Neural-network predictions for materials that may not exist (not calculations).

MnMgF4 (Cmmm) was studied in ML-r²SCAN+U, where its formation enthalpy equals -3.4 eV atom⁻¹.

AlDyB₄ (No. 191) was studied in ML-DFT (r2SCAN), where its formation enthalpy equals -0.5 eV atom⁻¹.